Surrogate-model predictions

ML-predicted r²SCAN+rVV10 predicts that a MgPd(110) [Pm3̄m]/lanthanum disilicate (011) [P2₁/c] junction (remark: this method failed a lab check: work of separation) has an ideal work of separation (W_sep) of 1.03 J m-2.
ML-predicted r²SCAN+rVV10 predicts that P63/mmc CrSb(0001) on R-3 MgTiO3(01-12) (remark: this method failed a lab check: work of separation) has an ideal work of separation (W_sep) of 1.75 J m-2.
ML-predicted r²SCAN+rVV10 gives a Sr₂SnS₄(100) [Ama2]/ZnO₂H₂(001) [P2₁2₁2₁] junction an ideal work of separation (W_sep) of 0.72 J m-2.
ML-predicted r²SCAN+rVV10 gives an indium(101) [I4/mmm]/CuAu₃(110) [Pm3̄m] junction an ideal work of separation (W_sep) of 2.21 J m-2.
ML-predicted r²SCAN+rVV10 predicts that a barium stannate (100) [Pm3̄m]/lanthanum oxyfluoride (001) [P4/nmm] junction has an ideal work of separation (W_sep) of 1.98 J m-2.
ML-predicted r²SCAN+rVV10 predicts that a vanadium nitride (100) [Fm3̄m]/rubidium calcium fluoride (100) [Pm3̄m] junction (remark: this method failed a lab check: work of separation) has an ideal work of separation (W_sep) of 0.55 J m-2.
ML-predicted r²SCAN+rVV10 predicts that a ruthenium(101̄0) [P6₃/mmc]/Ag₂BaS₂(101̄1) [P3̄m1] junction (remark: this method failed a lab check: work of separation) has an ideal work of separation (W_sep) of 1.92 J m-2.
ML-predicted r²SCAN+rVV10 gives the rock salt-type lithium chloride (110)/copper(001) interface (remark: this method failed a lab check: a work of adhesion's change between two substrates) a separation work of 0.56 J m-2.
ML-predicted r²SCAN+rVV10 predicts that P63/mcm Y5Si3(0001) on P63/mmc Ti3SiC2(0001) has an ideal work of separation (W_sep) of 3.42 J m-2.
ML-predicted r²SCAN+rVV10 predicts that a niobium-tin(100) [Pm3̄n]/tetrapalladium sulfide (001) [P4̄2₁c] junction has an ideal work of separation (W_sep) of 4.85 J m-2.
ML-predicted r²SCAN+rVV10 predicts that a zirconia(100) [P4₂/nmc]/magnesium titanate (011̄2) [R3̄] junction has an ideal work of separation (W_sep) of 2.16 J m-2.
ML-predicted r²SCAN+rVV10 predicts that a SrGa₄(103) [I4/mmm]/NbRu(110) [P4/mmm] junction has an ideal work of separation (W_sep) of 2.95 J m-2.